Surrogate-model predictions

| crystal | system | functional | remark | result |
|---|---|---|---|---|
| zinc-blende ZnS | Ti_Zn substitutional defect adjacent to Fe at an interstitial site | surrogate HSE06 | shallow levels aren't counted | transition level above valence band (+4/+3) 0.14 eV |
| bixbyite In2O3 | substitutional sodium on the indium sublattice paired with an oxygen atom at an interstitial site | ML-predicted HSE06 | shallow levels aren't counted | ε(+2/+1) − E_V 0.43 eV |